Surrogate-model predictions for real and hypothetical materials

With ML-r2SCAN, we obtain for the (631) face of hafnium zinc germanide HfZn₂Ge₂ in I4/mmm an E_vac − E_F of 4.35 eV.
With ML-r²SCAN with HSE06's shift, we obtain for amorphous Si₀.₆₄K₀.₂₃B₀.₁₃OxNy (N/(N+O) = 0.41) (remark: a learned potential made the glass; this method failed a lab check) a predicted optical band gap (Tauc) of 5.04 eV.